Rough figures, taken from calculations and perturbed at random.

For In0.6875Al0.3125As0.875P0.125/In0.9375Al0.0625As0.25P0.75 on GaSb(001), the valence band lineup (first layer measured from the second layer) at the approximate HSE06+SOC level of theory is 0.02 eV.
In the case of O-vacancy-assisted migration of O-site F in α-quartz GeO₂ (#152, q = +3) (remark: The guest and the vacancy have formal charges of one sign, so they may repel, and be kept together only by the definition; In r2SCAN a form with the empty site further from the guest, or the host further rearranged, lies up to 0.2 eV below the lowest compact form), the migration energy along [0 0 1] from approximate HSE06 is 2.53 eV.
When Al in the W matrix (T = 400 K) is treated with approximate r2SCAN, the segregation energy at the most favourable site is -0.54 eV.
When interstitial fluorine at the interface of silicon grown on (001)-oriented Si₀.₇₅Ge₀.₂₅ (0.83×10¹⁴ atoms/cm²) (remark: the alloy is an ordered stand-in) is treated with approximate r2SCAN, the impurity segregation energy (interface minus bulk Si₀.₇₅Ge₀.₂₅) is 0.03 eV.
With approximate HSE06, the E_bind (neutral defects, positive means attraction) for the Al-Co pair (Al_Si–Coᵢ) in diamond cubic Si (#227) is 1.8 eV.
Property: (+6/0) charge transition level above the VBM; system: the F-N pair (F_O–N_O) in anatase (TiO₂) (remark: F_O–N_O(+6) has rearranged away from the named sites; F_O–N_O(+6) may not be converged); approximate r2SCAN value: about 0.99 eV.
Approximate r2SCAN+rVV10 predicts the ideal work of separation for B2 TiTc(110) grown on rhombohedral MgPSe₃(0001) (remark: this method failed a lab check: work of separation) to be 2.4 J/m².
Here the rigid work of separation for monolayer ZrSe3 on TaN(100) (remark: the sheet didn't stay whole) is given by approximate r2SCAN+rVV10 as 3.39 J/m².
In the approximate r2SCAN+rVV10 with HSE06 band edges description of zircon-type hafnium silicate (110) on top of orthorhombic Ba₃P₄(100), the conduction band lineup (film measured from the substrate) is 1.5 eV.
In approximate PBE0, the (0/-2) charge transition level above the VBM associated with the Hf-Si pair (Hf_Al–Si_Al) in α-Al₂O₃ is 7.9 eV.
